| formula | space group | case | method | remark | result |
|---|---|---|---|---|---|
| crystalline Mo<sub>3</sub>YC<sub>4</sub> on a ZrO<sub>2</sub> substrate | - | - | ML-DFT (r2SCAN) | a learned potential made the glass | unrelaxed W<sub>ad</sub> 2.79 J/m² |
| ZnSe<sub>2</sub>(100) deposited on BaSiF<sub>6</sub>(10-10) | - | - | ML-r²SCAN+rVV10 with HSE06 band edges | - | VBM of ZnSe<sub>2</sub> relative to BaSiF<sub>6</sub> 5.15 eV |
| Rh<sub>6</sub>HfSb(102) slab | P4/mmm | - | ML-DFT (r2SCAN) | - | surface energy per unit area 2.11 J/m² |
| Al<sub>4</sub>CdP<sub>4</sub>S | I-4 | temperature: 300 | ML-DFT (r2SCAN) | - | isotropic average of the lattice thermal conductivity tensor at 300 K without isotopic disorder (phonon Boltzmann equation, r2SCAN meta-GGA) 14.1 W/m·K |
| Pd<sub>9</sub>VSc<sub>2</sub>(110) slab | P4/mmm | - | ML-DFT (r2SCAN) | - | surface energy per unit area 1.86 J/m² |
| amorphous B32Ca29H39 at 2.031 g/cm³ | - | - | ML-DFT (r2SCAN) | a learned potential made the glass | static dielectric constant 11.5 |
| amorphous Al54Ti31Si15 oxynitride with 47% N | - | - | ML-r²SCAN+rVV10 | a learned potential made the glass | density ρ 3.43 g/cm³ |
| a-Sn<sub>21</sub>Ge<sub>36</sub>S<sub>43</sub> | - | - | ML-r²SCAN with HSE06's shift | a learned potential made the glass; this method failed a lab check | estimated optical band gap E<sub>g</sub> from the Tauc plot 0.72 eV |
| IrAcSb(10-12) slab | P6<sub>3</sub>/mmc | - | an ML model of the study of adsorption in HSE06 (starting from r²SCAN's structures) | - | H adsorption energy (HSE06) -0.73 eV |
| In<sub>3</sub>Hf on a HfO<sub>2</sub> substrate | - | - | ML-DFT (r2SCAN) | a learned potential made the glass | unrelaxed W<sub>ad</sub> 0.95 J/m² |
| Mn<sub>2</sub>Rb<sub>2</sub>O<sub>3</sub>(0001) slab | R-3m | - | ML-r²SCAN+rVV10 | - | valence band maximum below the vacuum level 1.47 eV |
| Ba2WS3F4 | Cc | neutral W vacancy, W-rich | ML-DFT (r2SCAN) | - | formation energy 6.81 eV |